Estimated by a model fitted to DFT

We ran estimated r2SCAN+rVV10 on P4/mmm MnPt(110) on P4mm BaTiO3(110) (remark: this method failed a lab check: work of separation) and found that its work per unit area to separate the interface into two free surfaces is 1.47 J/m2.